Surrogate-model predictions

formula  symmetry  system  theory  migration barrier [eV]
hafnium(IV) oxide  Pca21, #29  migration of the Ag interstitial, polar orthorhombic, q=+2  estimated HSE  1.83
carborundum  F-43m, #216  diffusion of Si-site W via Si vacancies, 3C, q=+2  ML-estimated r²SCAN  5.53